Estimated by a model fitted to DFT

formula & space group & system & method & remark & result \\
\hline
tetragonal SnO & P4/nmm & vanadium hopping between interstitial positions, charge state +1 & estimated HSE06 hybrid DFT & - & migration barrier 0.79 eV \\
4H-SiC & P63mc & substitutional Pd on the C sublattice paired with a H interstitial & estimated HSE06 & shallow levels aren't counted & (+1/0) level measured from the valence band maximum 1.4 eV \\
rutile SnO2 & - & Al_Sn-C_Sn pair & surrogate HSE06 & - & pair binding energy (Al_Sn(-1) + C_Sn(0) → Al_Sn–C_Sn(-1)) 0.3 eV \\
alpha-Al2O3 & R-3c & F on O's site next to Fe on Al's site & estimated HSE06 & shallow levels aren't counted & ε(+1/0) − E_V 3.53 eV \\
bulk 2H-WSe2 & - & Al on W's site next to Ti on W's site & ML-HSE06 & - & Fermi-level-dependent binding energy at mid-gap -0.36 eV \\
Si (elemental silicon) & - & pair made of substitutional S and a vanadium interstitial defect & estimated HSE06 & - & E$_{bind}$ (Fermi energy at mid-gap, positive = bound) 1.26 eV \\
rutile TiO2 & - & S_O-V_O pair & estimated HSE06 & - & binding energy at E_F = mid-gap 0.46 eV \\
InGaZnO4 & P2/m & Re on Ga's site next to interstitial H, an ordered alloy & ML-HSE06 & shallow levels aren't counted & thermodynamic +5/+4 level above the valence band 1.08 eV \\
bulk 2H-MoS2 & - & single W atom replacing Mo directly beside the Ag-on-Mo substitution & ML-HSE06 & - & energy gain upon Ag_Mo(-2) + W_Mo(0) → Ag_Mo–W_Mo(-2) -0.01 eV \\
monoclinic HfO2 & - & La on Hf's site next to interstitial F & surrogate HSE06 & - & fixed-charge binding energy for La_Hf(-1) + F_i(-1) → La_Hf–F_i(-2) 0.43 eV \\
monoclinic ZrO2 & P21/c & vacancy on the Zr sublattice with an extra N atom between lattice sites as its nearest neighbour & ML-HSE06 & shallow levels aren't counted & +3/+1 charge-state transition energy above the VBM 0.98 eV \\
ZnTe & F-43m & aluminum atom occupying a zinc site paired with a tin atom occupying a zinc site & ML-predicted HSE06 & - & pair binding energy for a Fermi level at the conduction band's bottom 0.19 eV \\
Si2N2O & Cmc21 & Mn atom at an interstitial site in charge state 0, orthorhombic & ML-r2SCAN & - & diffusion barrier 0.45 eV \\
rock-salt MgO & - & Se on O's site next to Y on Mg's site & ML-estimated HSE06 & shallow levels aren't counted & transition level above valence band (+3/+2) 0.37 eV \\
bulk hexagonal BN & - & Re on B's site next to interstitial K & ML-HSE06 & shallow levels aren't counted & ε(+1/0) referenced to the valence band edge 3.44 eV \\
cubic Sc2O3 & Ia-3 & vacancy on the O sublattice directly beside substitutional Ag on the Sc site & estimated HSE06 & shallow levels aren't counted & transition level above valence band (+2/+1) 0.87 eV \\
wurtzite GaN & - & first-neighbour pair formed by P at a site normally held by Ga and the Cd_Ga substitutional defect & surrogate HSE06 & - & binding energy for Cd_Ga(-1) + P_Ga(+2) → Cd_Ga–P_Ga(+1) 1.18 eV \\
zinc-blende BAs & - & mobile interstitial Ru in charge state +1 & estimated r2SCAN & - & migration barrier 1.88 eV \\
hafnon (HfSiO4) & - & Te in place of one O atom paired with a vacancy on the O site & ML-estimated HSE06 & shallow levels aren't counted & transition level for -2/-3 relative to the VBM 6.92 eV \\
zinc-blende GaAs & - & bromine replacing an arsenic atom next to nitrogen replacing an arsenic atom & estimated HSE06 & - & energy gain upon Br_As(0) + N_As(0) → Br_As–N_As(0) 0.3 eV \\
SiO2 & - & Br_O-V_O pair in the +1 charge state, α-quartz & surrogate r2SCAN & - & kinetic barrier to long-range diffusion 4.64 eV \\
fluorite CaF2 & - & Al on Ca's site next to interstitial C & ML-estimated HSE06 & shallow levels aren't counted & transition level for +2/+1 relative to the VBM 4.21 eV \\
fluorite-type CoSi2 & - & S on the Co site paired with a Co vacancy & ML-estimated r2SCAN & - & migration energy 2.82 eV \\
zircon, ZrSiO4 & - & Be on Si's site next to Y on Zr's site & estimated HSE06 & - & pair binding energy (Be_Si(+1) + Y_Zr(-1) → Be_Si–Y_Zr(0)) 0.81 eV \\